Estimates, from a fitted model

For each compound: ML-estimated enthalpy of formation [eV per atom]; ML-estimated mean atomic volume [Å³/atom]
SrTaH7 = -0.25 9.91
Eu2Sn = -0.77 34.6
Al2Fe = -0.30 13.07
Rb3GdV2O8 = -2.71 17.72
YbGa3 = -0.47 19.13
TiBi = -0.38 23.6
LaSb3 = -0.75 29.5
RbTaBr6 = -1.35 33.4
NdIO = -2.98 25.3
CaSnF6 = -3.30 17.77
CdNi3SnF12 = -2.36 12.38
Sc1.3Ir2In0.7 = -0.82 16.69
MgIn2 = -0.13 23.8
Ag3Pb = 0.02 19.24
AsO6Rb2V = -2.11 17.07
KSrBr3 = -2.31 35.3